# Surrogate-model predictions for real and hypothetical materials

When ZnS/Hg0.5Zn0.5S on Zn0.5625Cd0.4375S(001) is calculated with ML-HSE06 with spin–orbit coupling (remark: this method failed a lab check), the hole barrier from ZnS into Hg$_{0.5}$Zn$_{0.5}$S is -0.22 eV.